crystal  symmetry  theory  result
K2SmP2S7  C2  ML-r²SCAN+rVV10  v$_l$ 3.50 km s⁻¹
Li4PbPdO6  C2  ML-r2SCAN  electronic band gap at the r2SCAN level without SOC 2.20 eV